crystal & space group & case & theory & remark & result \\
\hline
Sr$_{4}$PdZn$_{3}$ & No. 123 & interchange of one Pd atom and one Zn atom, charge: 0 & ML-DFT (r2SCAN) & - & antisite pair formation energy (nearby sites) 0.14 eV \\
C$_{14}$H$_{16}$Ru$_{10}$O$_{8}$Se$_{2}$ & No. 2 & - & ML-hybrid DFT (HSE06) & - & estimated energy band gap 2.27 eV \\
ZnSi$_{2}$Te$_{2}$I$_{4}$(110) slab & No. 81 & from the bulk band edges & ML-r²SCAN+rVV10 & - & IP 6.03 eV \\
PbSO$_{4}$·H$_{2}$O & No. 15 & O interstitial & ML-DD-RSH-CAM & further charges may be stable & ε(+/0) − E$_{v}$ 2.17 eV \\
amorphous Al60Sn31Ga9 oxide & - & - & ML-DFT (r2SCAN) & a learned potential made the glass & static dielectric constant ε$_{0}$ 11.0 \\
TeFeO(OH)$_{2}$F & No. 11 & - & ML-r²SCAN+U+rVV10 & - & K$_{0}$ 42.1 GPa \\
Al$_{2}$O$_{3}$ covered by BiRu, interfacial oxygen 4.5 nm⁻² & - & - & ML-DFT (r2SCAN) & a learned potential made the glass & ideal work of separation with unrelaxed surfaces 1.49 J/m^2 \\
Ca$_{3}$YCoHf$_{5}$Ti$_{6}$O$_{28}$ & No. 1 & - & ML-r²SCAN+rVV10 & - & K$_{0}$ 189 GPa \\
BaSnS$_{2}$ & No. 6 & - & ML-r²SCAN+rVV10 & - & estimated energy band gap 0.95 eV \\
CuZn(110) coating on KCl(110) & - & - & ML-r²SCAN+rVV10 with HSE06 band edges & - & Schottky barrier height for electrons 2.99 eV \\
Zr$_{2}$Cu$_{2}$Ga$_{3}$ & No. 63 & - & ML-DFT (r2SCAN) & - & K$_{0}$ 131 GPa \\
interface between TaAl$_{3}$ and InAlP$_{2}$(001) & - & - & ML-r²SCAN with HSE06 band edges & this method failed a lab check & Schottky barrier height for electrons 0.88 eV \\